Compound, Space group, System, Theory, Result
NaRaAlH6, F-43m, -, ML-DFT-r2SCAN, "E_g (r2SCAN, no SOC) 2.98 eV"
VMnRhGa, P-1, -, ML-DFT-r2SCAN, Curie–Weiss temperature -1591 K
Rb3GdSc2O6, I-42d, -, ML-DFT-r2SCAN, hole polaron binding energy 292 meV
cubic Cs2LiScF6, Fm-3m, -, ML-DFT-HSE06, estimated lowest direct bandgap including spin-orbit interaction 8.90 eV
rhombohedral GaGe2Sb, R3m, -, ML-DFT-r2SCAN, figure of merit ρ_0λ 440 ×10⁻¹⁶ Ω m²
In0.25Al0.0625Ga0.6875Sb–In0.1875Ga0.8125As0.25Sb0.75 heterointerface on a (001) GaSb substrate, -, -, ML-HSE06 + spin-orbit coupling, estimated bandgap of the second layer 0.311 eV
monoclinic MgAl2S2Se2, C2, -, ML-r2SCAN+rVV10 shifted to the HSE06 gap, direct absorption edge (α = 1 μm⁻¹) 4.19 eV
tetragonal Mo4Ir5Rh, P4/mmm, -, ML-DFT-r2SCAN, ε_2 at 2 eV excluding the intraband (Drude) term 37.4
rhombohedral Sr2GaNbO6, R-3, -, ML-DD-r2SCANH with spin-orbit coupling, difference between the lowest direct and fundamental band gaps (E_dir − E_g) in DD-r2SCANH 0.015 eV
orthorhombic GeIn2S4, Imma, evaluated at temperature T = 300 K, ML-DFT-r2SCAN, median heat-carrier MFP 34.9 nm
tetragonal CeRhSi3, I4mm, -, ML-DFT-r2SCAN, N(E_F) 0.437 per eV per atom
cubic Th(BH4)4, P-43m, -, ML-r2SCAN+rVV10, ΔE to next CB 0.00 eV